- Tl4Si4Se7 [P-1]: ML-r²SCAN+rVV10 bulk modulus 21 GPa
- BaIn2(010) surface [No. 74]: ML-r2SCAN work function 2.8 eV